ML-r2SCAN meta-GGA gives silicon strontium scandium oxynitride glass (Sr/(Si+Sr+Sc) = 0.23, Sc/(Si+Sr+Sc) = 0.21, N/(N+O) = 0.14) (remark: a learned potential made the glass) an energy of formation of -2.92 eV per atom.

ML-r²SCAN+D3 predicts that Ge0.22Si0.13Sb0.19Te0.39Se0.07 glass (remark: a learned potential made the glass) has an energy of formation of 0.03 eV per atom.

ML-r2SCAN meta-GGA predicts that silicon scandium oxynitride glass (Sc/(Si+Sc) = 0.23, N/(N+O) = 0.38) (remark: a learned potential made the glass) has an energy of formation of -2.30 eV per atom.

ML-r2SCAN meta-GGA predicts that Ti0.51Sc0.36Si0.13O1.82 glass (remark: a learned potential made the glass) has an energy of formation of -3.12 eV per atom.

ML-r²SCAN+D3 predicts that Sb–Te glass (10 at.% Sb and 90 at.% Te) (remark: a learned potential made the glass) has an energy of formation of 0.08 eV per atom.

ML-r2SCAN meta-GGA predicts that Si0.47Ta0.33Mg0.2O1.965 glass (remark: a learned potential made the glass) has an energy of formation of -2.94 eV per atom.

ML-r²SCAN+D3 gives Ge0.09As0.19Se0.51S0.21 glass (remark: a learned potential made the glass) an energy of formation of -0.06 eV per atom.

ML-r²SCAN+D3 predicts that Ga0.44As0.22S0.34 glass (remark: a learned potential made the glass) has an energy of formation of -0.52 eV per atom.